{"formula": "ZnNi2Ta", "sg": "P4/mmm", "xc": "ML-DFT-r2SCAN", "shear modulus [GPa]": 74}
{"formula": "AlAuMo4C2", "sg": "P-6m2", "xc": "ML-DFT-r2SCAN", "enthalpy of formation [eV atom⁻¹]": -0.11}
{"formula": "PbHI2", "sg": "P6_3/mmc", "xc": "ML-r²SCAN+rVV10", "predicted VBM–CBM gap [eV]": 2.54}
{"formula": "Sb (0001)–phosphorene monolayer interface", "xc": "ML-r²SCAN+rVV10", "work of separation without relaxation [J/m^2]": 0.31}
{"formula": "Al with Zr in solid solution (900 K)", "xc": "ML-DFT-r2SCAN", "intergranular segregation free energy [eV]": -0.42}
{"formula": "amorphous Te0.88Sb0.08Ti0.04", "xc": "ML-r²SCAN+rVV10", "remark": "a learned potential made the glass", "ρ [g cm⁻³]": 5.72}
{"formula": "Lu11Bi5O24", "sg": "C2", "xc": "ML-DFT-r2SCAN", "low-frequency dielectric constant": 19.5}
{"formula": "TlAgMgCdSe4", "sg": "I-4", "xc": "ML-r²SCAN+rVV10", "remark": "without LO-TO splitting", "highest phonon wavenumber at q = 0 (without LO–TO splitting) [cm^-1]": 274}
{"formula": "Ti3Si2GeO12", "sg": "I41/a", "case": "(001) surface", "xc": "ML-r²SCAN+rVV10", "ionisation energy [eV]": 7.78}
{"formula": "crystalline HfTiC2 on amorphous ZrO2", "xc": "ML-DFT-r2SCAN", "remark": "a learned potential made the glass", "ideal work of separation with unrelaxed surfaces [J/m^2]": 2.05}
{"formula": "β-lithium boron nitride", "case": "S_N center, at the chemical potential limit most favorable to the defect", "xc": "ML-r²SCAN with HSE06 band edges", "remark": "further charges may be stable", "formation energy (EF = Eg/2) [eV]": 2.88}
{"formula": "RbAu3Se2", "sg": "P-3m1", "xc": "ML-r²SCAN+rVV10", "remark": "without LO-TO splitting", "highest phonon wavenumber at q = 0 (without LO–TO splitting) [cm^-1]": 238}
{"formula": "V5Sc3Ge2TeAs4", "sg": "P-3m1", "xc": "ML-PBEsol + spin-orbit coupling", "bulk resistivity at room temperature [μΩ cm]": 78}
{"formula": "WZnCa2O6", "sg": "I4/m", "xc": "ML-DFT-r2SCAN", "CBM effective mass [mₑ]": 2.32}
{"formula": "Ga2AgCsSe2Cl4(10-10) slab", "sg": "P3_1", "xc": "ML-DFT-r2SCAN", "surface energy σ [J/m^2]": 0.19}
{"formula": "RhIn/AlGaSb2 (110) stack", "xc": "ML-r²SCAN with HSE06 band edges", "remark": "this method failed a lab check", "Schottky barrier Φn [eV]": 0.46}
{"formula": "KLiMgTe2", "sg": "P2/m", "case": "interstitial H, in the growth that favours it most", "xc": "ML-r²SCAN+rVV10 with HSE06 band edges", "remark": "further charges may be stable", "formation energy (EF = Eg/2) [eV]": 1.83}
{"formula": "amorphous V0.67As0.27Se0.06", "xc": "ML-r²SCAN+D3", "remark": "a learned potential made the glass", "predicted bandgap without tail states [eV]": 2.46}
{"formula": "amorphous Ca0.65Si0.35O1.35", "xc": "ML-r²SCAN with HSE06's shift", "remark": "a learned potential made the glass; this method failed a lab check", "predicted E_Tauc [eV]": 5.74}
{"formula": "Bi2Ba2S5", "sg": "Pnma", "case": "neutral Va_S center, S-rich limit", "xc": "ML-r²SCAN+rVV10", "formation energy [eV]": 1.95}
{"formula": "Al2Th3C2", "sg": "P-31m", "xc": "ML-DFT-r2SCAN", "enthalpy of formation [eV atom⁻¹]": -0.39}
{"formula": "MgAg2F8", "sg": "P-1", "xc": "ML-DFT-HSE06", "predicted VBM–CBM gap [eV]": 3.13}
{"formula": "Ag2BaS2 (0001) with a TiB2 (0001) overlayer", "xc": "ML-r²SCAN+rVV10", "remark": "this method failed a lab check", "separation work [J/m^2]": 2.50}
{"formula": "Au7Pd9Y3Sr2", "sg": "I4/m", "xc": "ML-r²SCAN+rVV10", "predicted VBM–CBM gap [eV]": 0.00}
{"formula": "HgTe", "sg": "P41212", "case": "(100) surface, from the bulk band edges", "xc": "ML-DFT-HSE06", "ionisation energy [eV]": 5.31}
{"formula": "KTe3O6F", "sg": "R-3", "xc": "ML-DFT-r2SCAN", "low-frequency dielectric constant": 20.1}
{"formula": "amorphous Co93Hf7", "xc": "ML-DFT-r2SCAN", "remark": "a learned potential made the glass; the modulus is about 15% above a fully relaxed glass's", "Young's modulus (Y) [GPa]": 157}
{"formula": "AlCa7", "sg": "P-3m1", "xc": "ML-DFT-r2SCAN", "B0 [GPa]": 19.8}
{"formula": "Bi2CdBa(102) slab", "sg": "I4/mmm", "xc": "ML-r²SCAN+rVV10", "surface energy σ [J/m^2]": 0.59}
{"formula": "chalcopyrite silver indium telluride", "case": "N_Te center, at the chemical potential limit most favorable to the defect", "xc": "ML-r²SCAN+rVV10 with HSE06 band edges", "remark": "further charges may be stable", "formation energy (EF = Eg/2) [eV]": 3.08}
{"formula": "Ba2ZrO4 (001) grown on LaSeF (10-12), coincidence cell 2", "xc": "ML-r²SCAN+rVV10 with HSE06 band edges", "valence-band offset (Ba2ZrO4 minus LaSeF) [eV]": -1.28}
{"formula": "Pr6ZrNb2Sn3O22", "sg": "Cmcm", "xc": "ML-DFT-HSE06", "remark": "4f levels left out", "predicted VBM–CBM gap [eV]": 4.45}